Machine-learning estimates, not calculations

With ML-r²SCAN+rVV10, we obtain for the AuZn (110)/MgF2 (110) interface (remark: this method failed a lab check: work of separation) an ideal work of separation of 0.5 J/m².

Calculations on Pm-3m YAg(100) on Fm-3m ZrO2(111) with ML-r²SCAN+rVV10 (remark: this method failed a lab check: work of separation) yield an ideal work of separation of 1.9 J/m².

Calculations on the RuAl (100)/TiB2 (0001) interface with ML-r²SCAN+rVV10 yield an ideal work of separation of 6.6 J/m².

With ML-r²SCAN+rVV10, we obtain for the Ti2N (110)/hexagonal CdSe (10-10) interface (remark: this method failed a lab check: work of separation) an ideal work of separation of 2.5 J/m².

With ML-r²SCAN+rVV10, we obtain for the NiB (111)/SrGd2O4 (100) interface (remark: this method failed a lab check: work of separation) an ideal work of separation of 0.6 J/m².

With ML-r²SCAN+rVV10, we obtain for the In (101)/TiTc (110) interface an ideal work of separation of 2.9 J/m².

Calculations on the cubic GeTe (100)/KI (110) interface with ML-r²SCAN+rVV10 yield an ideal work of separation of 0.2 J/m².

With ML-r²SCAN+rVV10, we obtain for P6/mmm HfB2(10-11) on P-3m1 Mg3Sb2(0001) (remark: this method failed a lab check: work of separation) an ideal work of separation of 1.7 J/m².

Calculations on the NbAu2 (11-20)/BaS3 (101) interface with ML-r²SCAN+rVV10 (remark: this method failed a lab check: work of separation) yield an ideal work of separation of 2 J/m².

With ML-r²SCAN+rVV10, we obtain for the PdHg (101)/TiAl3 (112) interface an ideal work of separation of 2.8 J/m².

Calculations on the AuSn (10-11)/BaMg2Sb2 (0001) interface with ML-r²SCAN+rVV10 (remark: this method failed a lab check: work of separation) yield an ideal work of separation of 1.2 J/m².

With ML-r²SCAN+rVV10, we obtain for I4/mmm ZrH2(112) on I4/mmm VNi3(112) an ideal work of separation of 3.4 J/m².

Calculations on Cmcm SrSn(001) on I4/mmm WSi2(001) with ML-r²SCAN+rVV10 yield an ideal work of separation of 1.6 J/m².

With ML-r²SCAN+rVV10, we obtain for the MgCu2 (100)/Nb5Si3 (100) interface an ideal work of separation of 3.2 J/m².

Calculations on the ZrW2 (100)/NbIr3 (100) interface with ML-r²SCAN+rVV10 yield an ideal work of separation of 6.3 J/m².

With ML-r²SCAN+rVV10, we obtain for the CuAl2 (110)/LiZn (110) interface an ideal work of separation of 2.1 J/m².